Machine-learning estimates, not calculations

* I41md TaP(001) on P212121 BaSiO3(001): estimated r2SCAN+rVV10 (remark: this method failed a lab check: work of separation) work of separation W$_{sep}$ 1.48 J/m^2
* I4/m Nb4N5(100) on Fm-3m NdTe(100): estimated r2SCAN+rVV10 work of separation W$_{sep}$ 1.87 J/m^2
* P6/mmm CoSn(0001) on Pm-3m LuMg(100): estimated r2SCAN+rVV10 work of separation W$_{sep}$ 3.54 J/m^2
* tungsten(100) [Im$\bar{3}$m] on a neodymium(0001) [P6$_3$/mmc] substrate: estimated r2SCAN+rVV10 work of separation W$_{sep}$ 3.45 J/m^2
* Y$_5$Ge$_3$(10$\bar{1}$0) [P6$_3$/mcm] on a trinickel phosphide (110) [I$\bar{4}$] substrate: estimated r2SCAN+rVV10 work of separation W$_{sep}$ 2.81 J/m^2
* PrPt$_2$(110) [Fd$\bar{3}$m] on a potassium hexachloroplatinate (110) [Fm$\bar{3}$m] substrate: estimated r2SCAN+rVV10 (remark: this method failed a lab check: work of separation) work of separation W$_{sep}$ 1.69 J/m^2
* ZrW$_2$(111) [Fd$\bar{3}$m] on a SrSi$_6$N$_8$(010) [Imm2] substrate: estimated r2SCAN+rVV10 (remark: this method failed a lab check: work of separation) work of separation W$_{sep}$ 3.33 J/m^2
* Pm-3m PrMg(111) on P-3m1 MgI2(0001): estimated r2SCAN+rVV10 (remark: this method failed a lab check: work of separation) work of separation W$_{sep}$ 0.39 J/m^2
* dihafnium sulfide (0001) [P6$_3$/mmc] on a PdHg(111) [P4/mmm] substrate: estimated r2SCAN+rVV10 work of separation W$_{sep}$ 3.73 J/m^2
* cesium bromide (110) [Pm$\bar{3}$m] on a titanium dioxide (101) [I4$_1$/amd] substrate: estimated r2SCAN+rVV10 work of separation W$_{sep}$ 0.37 J/m^2
* C2/c Nb2O5(100) on R-3 NaBiO3(0001): estimated r2SCAN+rVV10 work of separation W$_{sep}$ 0.38 J/m^2
* Pb(111) on WSi2(101) (molybdenum disilicide structure): estimated r2SCAN+rVV10 (remark: this method has passed no lab check, and failed one on pairs that react) work of separation W$_{sep}$ 1.45 J/m^2
* Im-3m Mo(110) on C2/m Ni3Sn4(001): estimated r2SCAN+rVV10 work of separation W$_{sep}$ 3.56 J/m^2
* HfIr$_3$(100) [Pm$\bar{3}$m] on an AgLaOS(001) [P4/nmm] substrate: estimated r2SCAN+rVV10 (remark: this method failed a lab check: work of separation) work of separation W$_{sep}$ 2.6 J/m^2
* cobalt(111) [Fm$\bar{3}$m] on a magnesium antimonide (10$\bar{1}$1) [P$\bar{3}$m1] substrate: estimated r2SCAN+rVV10 (remark: this method failed a lab check: work of separation) work of separation W$_{sep}$ 1.67 J/m^2
* chromium dioxide (100) [P4$_2$/mnm] on a magnesium(10$\bar{1}$0) [P6$_3$/mmc] substrate: estimated r2SCAN+rVV10 work of separation W$_{sep}$ 2.9 J/m^2